Values estimated by a neural network for real and hypothetical materials (not calculations):

ML-DFT (r2SCAN) predicts that H-terminated diamond (100) contacted by IrTe2 has an energy per unit interface area of 1.00 J m⁻².
ML-DFT (r2SCAN) predicts that Ga2AsSb (110) contacted by Nb5Si3 has an energy per unit interface area of 1.20 J m⁻².
ML-DFT (r2SCAN) gives InBi on In2AsP(110) an energy per unit interface area of 0.45 J m⁻².
ML-DFT (r2SCAN) gives Ge (110) contacted by ZrOs an energy per unit interface area of 0.60 J m⁻².
ML-DFT (r2SCAN) predicts that Cd2SeTe (001) contacted by Ni3Sb has an energy per unit interface area of 0.70 J m⁻².
ML-DFT (r2SCAN) gives AlN (0001) contacted by Au2Ga an energy per unit interface area of 1.32 J m⁻².
ML-DFT (r2SCAN) gives AlN (000-1) contacted by ZrRu2 an energy per unit interface area of 1.76 J m⁻².
ML-DFT (r2SCAN) gives CuAl on Si(001), with segregated Ca an energy per unit interface area of 0.94 J m⁻².
ML-DFT (r2SCAN) gives InGaAs2 (110) contacted by Ni2In an energy per unit interface area of 0.34 J m⁻².
ML-DFT (r2SCAN) predicts that V3Si on AlSb(110) has an energy per unit interface area of 1.23 J m⁻².
ML-DFT (r2SCAN) predicts that Ge (100) contacted by TiC has an energy per unit interface area of 0.96 J m⁻².
ML-DFT (r2SCAN) gives Nb3Rh on Si(111), with segregated Ga an energy per unit interface area of -0.02 J m⁻².